Estimates from a network trained on simulations for possibly hypothetical materials:

ScZrAl (Cmc21), (010) surface
functional: ML-r2SCAN
work function Φ: 3.4 eV

KScW2O8 (P-1)
functional: ML-r2SCANh
estimated bandgap energy: 4.9 eV

TaGaBaO5 (R3)
functional: ML-r2SCAN
average electron effective mass: 1.2 m_0

Sr2AlZrO6 (Fm-3m)
functional: ML-r2SCAN
electrical resistivity at 300 K: 48 μΩ cm

ScVO4 (Pnma), (110) surface
functional: ML-r2SCAN+rVV10
ionization potential (IP): 8.0 eV

AlTi2C (P6_3/mmc), (0001) surface plane
functional: ML-r2SCAN
surface energy per unit area: 2.1 J/m²

La2O3 (Ia-3), O(i) defect
functional: ML-PBE0
remark: further charges may be stable
transition level ε(+1/0) measured from the VBM: 0.8 eV

Bi2Se3 (Pnma), C(i) defect, at the chemical potential limit most favorable to the defect
functional: ML-r2SCAN+rVV10 with HSE06 band edges
remark: further charges may be stable
formation energy with the Fermi level at midgap: 3.1 eV

Cu2GeS3 (Imm2), Cu/Ge site exchange, charge: 0
functional: ML-r2SCAN+rVV10
site-exchange energy for two neighboring atoms: 1.5 eV

InAsSe3 (Cmc2_1)
functional: ML-HSEsol
static relative permittivity: 36

Al(111) on top of zircon-structured YVO4(100)
functional: ML-r2SCAN+rVV10
remark: this method failed a lab check
separation work: 0.8 J/m²

K4Ti4OBr12 (C2/m)
functional: ML-HSE06
estimated bandgap energy: 1.8 eV

Si0.375Ge0.625/Ge0.96875Sn0.03125 on GaAs(001)
functional: ML-HSE06 + SOC
remark: this method failed a lab check
valence band discontinuity ΔEv (positive if higher in the first layer): -0.4 eV

glassy Hf0.78Si0.18La0.04Ox
functional: ML-r2SCAN with HSE06's shift
remark: a learned potential made the glass; this method failed a lab check
estimated Eg (Tauc): 5.7 eV

Cr4SnO7 (Pmn21), Al on Sn's site
functional: ML-r2SCAN with HSE06 band edges
remark: further charges may be stable
transition level ε(0/−1) measured from the VBM: 2.1 eV

RhPt3Pd3Zr6Ba (P4_1), (112) surface plane
functional: an ML model of the study of adsorption in HSE06 (starting from r2SCAN's structures)
ΔE_ads(CH3) at the HSE06 level: -0.1 eV

glassy CH (atomic ratio C:H = 89:11, 2.572 g/cm3)
functional: ML-r2SCAN+rVV10
remark: a learned potential made the glass
elastic modulus (E): 418 GPa

LaIn0.25Lu0.75O3/KTa0.75Nb0.25O3 on KTaO3(001)
functional: an ML model of a dielectric-dependent hybrid + SOC
remark: this method failed a lab check
valence band discontinuity ΔEv (positive if higher in the first layer): 0.5 eV

S solute in W at 600 K
functional: ML-r2SCAN
free energy of grain boundary segregation: -2.9 eV

Mo2CaTl2O8 (R-3m)
functional: ML-HSE06
optical dielectric constant: 3.7

Al2CaSr2As4 (C2/m)
functional: ML-r2SCAN and r2SCAN+rVV10
optical dielectric constant: 9

Ca9Y7Sc14GaAu3 (R-3)
functional: ML-r2SCAN
estimated bandgap energy: 0.0 eV

Ba4NaSb3O (I4/mcm)
functional: ML-r2SCAN+rVV10
remark: without LO-TO splitting
highest Γ-point phonon frequency: 313 1/cm

Cr2ZrGeO10 (I4_1/a)
functional: ML-r2SCAN+rVV10
G-modulus: 39 GPa